Surrogate-model predictions

ML-r2SCAN+rVV10 run on ZrO2 (101) [P42/nmc] on PtS (110) [P42/mmc] finished: ideal work of separation = 0.82 J/m2
ML-r2SCAN+rVV10 run on Ti4O5 (100) [I4/m] on ZrRu (111) [Pm-3m] finished: ideal work of separation = 3.57 J/m2
ML-r2SCAN+rVV10 run on P4/nmm LaOBr(001) on Ibam SiSe2(010) finished: ideal work of separation = 0.32 J/m2
ML-r2SCAN+rVV10 run on FeB-type TiB (210)–Sb (0001) interface (remark: this method has passed no lab check, and failed one on pairs that react) finished: ideal work of separation = 1.89 J/m2
ML-r2SCAN+rVV10 run on bixbyite-type Sc2O3 (110)–Li (110) interface (remark: this method failed a lab check: a work of adhesion's change between two substrates) finished: ideal work of separation = 1.22 J/m2
ML-r2SCAN+rVV10 run on WSi2 (110) [I4/mmm] on TiO2 (101) [P42/mnm] (remark: this method failed a lab check: work of separation) finished: ideal work of separation = 1.82 J/m2
ML-r2SCAN+rVV10 run on P-6m2 MoP(10-11) on Pm-3m TbMg(100) finished: ideal work of separation = 3.35 J/m2
ML-r2SCAN+rVV10 run on NbTe4 (100) [P4/mcc] on CrO2 (110) [P42/mnm] finished: ideal work of separation = 0.78 J/m2